Properties predicted by machine learning for real and hypothetical materials

With ML-r2SCAN+rVV10 with HSE06 band edges, we obtain for the cubic MgAl2O4(110)/tetragonal Ba2ZnN2(001) heterojunction a VBM of the film relative to the substrate of -4.41 eV. With ML-r2SCAN+rVV10 with HSE06 band edges, we obtain for the trigonal AgScSe2(0001)/hexagonal Li3N(10-10) heterojunction a VBM of the film relative to the substrate of -0.05 eV. Calculations on the tetragonal SrS2(001)/cubic Rb2PtCl6(100) heterojunction, coincidence cell 2 with ML-r2SCAN+rVV10 with HSE06 band edges yield a VBM of the film relative to the substrate of 1.15 eV. With ML-r2SCAN+rVV10 with HSE06 band edges, we obtain for the tetragonal Ba2SnO4(001)/tetragonal CuInSe2(110) heterojunction a VBM of the film relative to the substrate of -1.77 eV.